A fitted model's guesses for known or invented materials (not calculations):

When rhombohedral Li2PbMnF6 in R3 is calculated with ML-HSE06, the predicted band gap is 5.22 eV.
We ran ML-HSE06 on Ag6TiCl8 in Fm-3m and found that its predicted band gap is 1.95 eV.